Machine-learning estimates for known or invented materials.

C12H8Br6O3 (P-1) was studied in ML-r2SCAN+rVV10, where its electron effective mass equals 5.7 electron masses. Within ML-r2SCAN+U, NiTiF6 (Fm-3m) is found to have an electron effective mass of 24.3 electron masses. Within ML-r2SCAN meta-GGA, monoclinic Cu3Si4AgF24 (#4) is found to have an electron effective mass of 13.0 electron masses. Within ML-r2SCAN+U, orthorhombic FeMoS3O11 (#43) is found to have an electron effective mass of 10.4 electron masses. monoclinic C10H10ClN3O2S (#9) was studied in ML-r2SCAN+rVV10, where its electron effective mass equals 7.6 electron masses. triclinic C12H19SbO3 (#2) was studied in ML-r2SCAN+rVV10, where its electron effective mass equals 5.6 electron masses. Within ML-r2SCAN meta-GGA, monoclinic ZnHf(BO3)2 (#4) is found to have an electron effective mass of 1.01 electron masses. trigonal Ba2ZnWO6 (#164) was studied in ML-r2SCAN+rVV10, where its electron effective mass equals 1.55 electron masses. Within ML-r2SCAN meta-GGA, orthorhombic BaSnGe (#62) is found to have an electron effective mass of 0.47 electron masses. Within ML-r2SCAN+rVV10, cubic Cs2NaScCl6 (#225) is found to have an electron effective mass of 4.8 electron masses. cubic Ga16BiAs15 (#217) was studied in ML-r2SCAN+rVV10, where its electron effective mass equals 0.058 electron masses. tetragonal NaLuNb4O12 (#139) was studied in ML-r2SCAN meta-GGA, where its electron effective mass equals 0.54 electron masses. triclinic PbMn4O7(SeO3) (#1) was studied in ML-r2SCAN+U, where its electron effective mass equals 3.7 electron masses. triclinic CaMnF4 (#2) was studied in ML-r2SCAN+U, where its electron effective mass equals 0.59 electron masses. CaTh3As2S6 (P-1) was studied in ML-r2SCAN meta-GGA, where its electron effective mass equals 0.64 electron masses. orthorhombic Na2HgCl4 (#55) was studied in ML-r2SCAN meta-GGA, where its electron effective mass equals 0.56 electron masses.